Estimates from a network trained on simulations for known or invented materials (not first-principles results)

We ran ML-r2SCAN+rVV10 on C12H8N2NaO8P in P-1 and found that its estimated electronic band gap is 2.40 eV.
When Na2PuSe3 in No. 12 is calculated with ML-r2SCAN+rVV10, the incompressibility is 35.9 GPa.